Machine-learning estimates for known or invented materials (not calculations).

Q: What does ML-r²SCAN give for the ZnO (000-1)/WIr3 interface?
A: The interface energy E_int is 2.4 J/m2.

Q: What does ML-r²SCAN give for LaPt5 on CdTe(110)?
A: The interface energy E_int is 0.4 J/m2.